# ML estimates for materials that may not exist

Calculations on a film of YB2 on CdTe(001) with ML-r2SCAN with HSE06 band edges (remark: this method failed a lab check) yield an electron Schottky barrier of 0.27 eV. With ML-r2SCAN+rVV10 with HSE06 band edges, we obtain for a tetragonal YB4(100)/orthorhombic LiC(112) stack, coincidence cell 4 (remark: this method failed a lab check) an electron Schottky barrier of 0.95 eV. Calculations on ZrSnMoO6 (P42nm) with ML-HSE yield an estimated electronic band gap of 1.72 eV. With ML-HSE, we obtain for scheelite-type potassium periodate a static k value of 5.96. Calculations on the (310) surface plane of Ba1 Cl6 Pd1 (C2/c, No. 15) with ML-r2SCAN+rVV10 yield an ionization energy of 7.62 eV. With ML-r²SCAN, we obtain for Y3RhPt2Zn2Sn (Amm2) an estimated electronic band gap of 0.00 eV. With ML-HSE, we obtain for germanium carbide (C2/c, No. 15) an estimated electronic band gap of 1.73 eV. With ML-r2SCAN+rVV10, we obtain for Li2Cu7V3Se12 (Fddd) (temperature: 300) a lattice contribution to the thermal conductivity at 300 K (directional average, single isotope per element, r2SCAN + BTE) of 2.17 W/(m K). With ML-r²SCAN, we obtain for IrPd on top of a-Al2O3 (remark: a learned potential made the glass; this method failed a lab check) a gate electrode EWF of 4.89 eV. With ML-HSE06+SOC, we obtain for Al0.1875Ga0.8125As/Al0.125Ga0.875As0.75Sb0.25 on GaAs(001) (remark: this method failed a lab check) a conduction band offset of Al0.125Ga0.875As0.75Sb0.25 with respect to Al0.1875Ga0.8125As of 0.01 eV. Calculations on BaCaGaF7 (P2/c) with ML-r²SCAN yield a shear elastic modulus of 28.3 GPa. Calculations on Cu1 K1 P2 S6 (I4/mcm, No. 140) with ML-r²SCAN yield an electron band mass of 2.13 m_e. Calculations on amorphous Si59Al41 oxynitride with 16% N with ML-r²SCAN (remark: a learned potential made the glass) yield an estimated Eg including tail states of 3.84 eV. With ML-r2SCAN+U, we obtain for As6 Co4 O30 Sn2 Ti3 (P1, No. 1) an incompressibility of 116 GPa. Calculations on orthorhombic NaMgF3(001)/orthorhombic GdAlO3(001) with ML-r2SCAN+rVV10 (remark: this method failed a lab check) yield an interfacial work of separation of 2.54 J m-2. Calculations on a film of Nb5Si3 on InGaAs2(001) with ML-r2SCAN with HSE06 band edges (remark: this method failed a lab check) yield an electron Schottky barrier of -0.06 eV. With ML-r2SCAN+rVV10, we obtain for P63/m Ti3Se4(10-10) on P63/mmc Be(0001) (remark: this method failed a lab check) an interfacial work of separation of 1.44 J m-2. With ML-r²SCAN, we obtain for the (100) surface of FeCuBe2 (Fm-3m) a surface energy σ of 2.34 J m-2. With ML-r²SCAN, we obtain for Ba3ThGa6Ag9 (P2221) a shear elastic modulus of 23.9 GPa. With ML-HSE, we obtain for Fr8LaLu7S16 (P-1) an estimated electronic band gap of 2.99 eV. Calculations on Cl6 Ge2 Li1 Na1 (R3, No. 146) with ML-r²SCAN yield a r2SCAN-calculated ε_inf of 3.19. Calculations on the (010) surface plane of C3H4N8O4 (P-1, No. 2) with ML-r2SCAN+rVV10 yield an ionization energy of 7.07 eV. With ML-r²SCAN, we obtain for a dilute V solute in Mo (Im-3m) a solution enthalpy referenced to the pure solute element of -0.51 eV. Calculations on C7H6O4S (Pbca) with ML-r2SCAN+rVV10 yield a hole effective mass of 6.7 m_e. With ML-HSE06+SOC, we obtain for In0.625Al0.375As/In0.1875Ga0.8125As0.25Sb0.75 on InP(001) (remark: this method failed a lab check) a conduction band offset of In0.1875Ga0.8125As0.25Sb0.75 with respect to In0.625Al0.375As of 0.21 eV. With ML-r²SCAN, we obtain for Sn dissolved in Ag at 400 K a free energy of solute segregation to grain boundaries of -0.17 eV. Calculations on Ba4 Cu2 Mo1 O12 W1 (P4/m, No. 83) with ML-r²SCAN (remark: without LO-TO splitting) yield a top zone-centre optical mode of 815 1/cm. With ML-r²SCAN, we obtain for Mn dissolved in Pt at 600 K a free energy of solute segregation to grain boundaries of 0.09 eV. Calculations on In on Cd's site in Cd3SeS2 (Fdd2) (in the growth that favours it most) with ML-r2SCAN+rVV10 with HSE06 band edges (remark: further charges may be stable) yield a formation energy ΔEf with the Fermi level at the center of the bandgap of -0.53 eV. With ML-HSE, we obtain for Ag5 Gd1 Mo4 O16 (I4_1/a, No. 88) an estimated electronic band gap of 3.55 eV. With ML-r2SCAN+rVV10, we obtain for Ir(001) on PbWO4(101) (scheelite structure) (remark: this method failed a lab check) an interfacial work of separation of 0.94 J m-2. With ML-HSE, we obtain for Fe4 Na1 O16 P4 (P1, No. 1) an estimated electronic band gap of 1.53 eV.